These calculated values have been blurred a little, so none is exact

Q: What does approximate HSE06 give for a substitutional vanadium impurity at the Si site paired with a missing C atom in 4H-carborundum?
A: The binding energy (positive if they attract) (vanadium_Si(-1) + v_C(-1) → vanadium_Si–v_C(-2)) is 2.73 eV.